Machine-learning estimates for real and hypothetical materials (not first-principles results):

- Ag$_2$RuO$_2$F$_4$ (space group No. 12), (001) facet, from the bulk band edges: ML-r2SCAN+rVV10 IP 6.7 eV
- Rb$_2$NaMgO$_4$ (space group No. 11), (100) facet, from the bulk band edges: ML-r2SCAN+U IP 3.2 eV
- ScGeTe$_3$ (space group No. 162), (0001) facet, from the bulk band edges: ML-r2SCAN+rVV10 IP 5.6 eV
- Rb$_2$SnTeSe$_2$ (space group No. 36), (100) facet, from the bulk band edges: ML-r2SCAN+rVV10 IP 4.5 eV
- NaAg3HfS4 (space group P-43m), (100) surface, from the bulk band edges: ML-HSE06 IP 4.9 eV
- CaCoF$_4$ (space group No. 88), (001) facet, from the bulk band edges: ML-r2SCAN+U IP 7.7 eV
- AgMgF6 (space group P-31c), (10-12) surface, from the bulk band edges: ML-HSE06 IP 10.6 eV
- Cs$_3$AmF$_8$ (space group No. 139), (118) facet, from the bulk band edges: ML-HSE06 IP 8.1 eV